{"compound": "Ca3YIn4", "space_group": "P4/mmm", "method": "ML-r²SCAN", "volume-specific absorption cross-section σ_abs/V of a small sphere in H₂O (400–700 nm) [μm²/μm³]": 19.5}
{"compound": "Pd-Ru-Mn-Fe compound PdRuMnFe", "space_group": "F-43m, #216", "method": "ML-r²SCAN", "volume-specific absorption cross-section σ_abs/V of a small sphere in H₂O (400–700 nm) [μm²/μm³]": 10.4}
{"compound": "Mg-Ir-Rh-Au compound Mg3IrRh9Au2", "space_group": "Pm-3m, #221", "method": "ML-r²SCAN", "volume-specific absorption cross-section σ_abs/V of a small sphere in H₂O (400–700 nm) [μm²/μm³]": 12.6}
{"compound": "Zn2PdH2 (zinc palladium hydride)", "space_group": "I4/mmm, #139", "method": "ML-r²SCAN", "volume-specific absorption cross-section σ_abs/V of a small sphere in H₂O (400–700 nm) [μm²/μm³]": 25.2}
{"compound": "SrLaAuGe (strontium lanthanum gold germanide)", "space_group": "Pn-3, #201", "method": "ML-r²SCAN", "volume-specific absorption cross-section σ_abs/V of a small sphere in H₂O (400–700 nm) [μm²/μm³]": 18.3}
{"compound": "GaMgTa2N2 (gallium magnesium tantalum nitride)", "space_group": "P6_3/mmc, #194", "method": "ML-r²SCAN", "volume-specific absorption cross-section σ_abs/V of a small sphere in H₂O (400–700 nm) [μm²/μm³]": 13.4}
{"compound": "Ag-Ga-Al compound AgGaAl2", "space_group": "R-3m, #166", "method": "ML-r²SCAN", "volume-specific absorption cross-section σ_abs/V of a small sphere in H₂O (400–700 nm) [μm²/μm³]": 6.07}
{"compound": "Y6SnPt2Se3", "space_group": "C2/m", "method": "ML-r²SCAN", "volume-specific absorption cross-section σ_abs/V of a small sphere in H₂O (400–700 nm) [μm²/μm³]": 16.7}
{"compound": "Hf2Ni6Cl (hafnium nickel chloride)", "space_group": "P-3m1, #164", "method": "ML-r²SCAN", "volume-specific absorption cross-section σ_abs/V of a small sphere in H₂O (400–700 nm) [μm²/μm³]": 15.0}
{"compound": "Co-Cu-Ni-Ir compound CoCu12Ni4Ir4", "space_group": "C2/c, #15", "method": "ML-r²SCAN", "volume-specific absorption cross-section σ_abs/V of a small sphere in H₂O (400–700 nm) [μm²/μm³]": 14.2}
{"compound": "Ba-Au-Ag compound Ba3Au4Ag2", "space_group": "C2/m, #12", "method": "ML-r2SCAN+rVV10", "volume-specific absorption cross-section σ_abs/V of a small sphere in H₂O (400–700 nm) [μm²/μm³]": 26.8}
{"compound": "Sr-La-Mg compound SrLaMg4", "space_group": "F-43m, #216", "method": "ML-r²SCAN", "volume-specific absorption cross-section σ_abs/V of a small sphere in H₂O (400–700 nm) [μm²/μm³]": 28.7}
{"compound": "La-Ni-Ga compound LaNi5Ga2", "space_group": "Immm, #71", "method": "ML-r²SCAN", "volume-specific absorption cross-section σ_abs/V of a small sphere in H₂O (400–700 nm) [μm²/μm³]": 18.0}
{"compound": "Cu2MnGaS4 (copper manganese gallium sulfide)", "space_group": "I-4, #82", "method": "ML-r²SCAN", "volume-specific absorption cross-section σ_abs/V of a small sphere in H₂O (400–700 nm) [μm²/μm³]": 3.25}
{"compound": "Ca2Hg4GaGe3 (calcium mercury gallium germanide)", "space_group": "P-4m2, #115", "method": "ML-r²SCAN", "volume-specific absorption cross-section σ_abs/V of a small sphere in H₂O (400–700 nm) [μm²/μm³]": 11.4}
{"compound": "AgB4Sb", "space_group": "C2/m, #12", "method": "ML-r²SCAN", "volume-specific absorption cross-section σ_abs/V of a small sphere in H₂O (400–700 nm) [μm²/μm³]": 14.8}